formula	space group	system	theory	remark	transition level above valence band (+1/0) [eV]
Zn2BaAs2	Pnma, orthorhombic	substitutional lanthanum impurity at the barium site	ML-HSE06	further charges may be stable	0.8
Bi3SbO7	P-1, triclinic	substitutional selenium impurity at the antimony site	ML-DD-RSH-CAM	further charges may be stable	2.0